Surrogate-model predictions

{"compound": "tetragonal BaSrTi₂O₆(110) [perovskite (100)]/cubic AlP(100) interface", "method": "ML-predicted r2SCAN+rVV10", "work of separation W_sep [J m⁻²]": 1.84}